CuAl2-type FeSn2 (100)/monoclinic ZrS3 (001) interface
functional: ML-r²SCAN+rVV10
interface dipole: -0.73 eV

AlO6PaV (P312)
functional: ML-r²SCAN with spin–orbit coupling
CB spin-splitting coefficient α: 0.0883 eV Å

BFe6Ge6In10 (R-3m)
functional: ML-r2SCAN
lowest Drude plasma frequency: 1.74 eV

YSc3Ga8 (P3m1)
functional: ML-r2SCAN
elastic constant C44: 64.3 GPa